Estimated by a model fitted to DFT

At the ML-hybrid DFT (HSE06) level, the magnesium–titanium complex (Mg(C)–Ti(Si)) in 4H-carborundum shows a binding energy (positive if they attract) (Mg_C(+2) + Ti_Si(0) → Mg_C–Ti_Si(+2)) of 0.97 eV.

According to ML-predicted hybrid DFT (HSE06), the tungsten–copper complex (W(Hf)–Cu(i)) in ferroelectric orthorhombic hafnium(IV) oxide has a binding energy (positive if they attract) (Fermi level at the conduction band's bottom) of -0.01 eV.

At the estimated hybrid DFT (HSE06) level, Al on Si's site next to Bi on Si's site in diamond cubic Si (Fd-3m) shows a binding energy (positive if they attract) (Al_Si(-1) + Bi_Si(+1) → Al_Si–Bi_Si(0)) of 0.67 eV.